Al0.5625Ga0.4375N/In0.3125Al0.25Ga0.4375N on GaN(0001); ML-HSE06 + spin-orbit coupling (remark: this method failed a lab check); valence band discontinuity ΔE_v (positive if higher in the first layer): -0.51 eV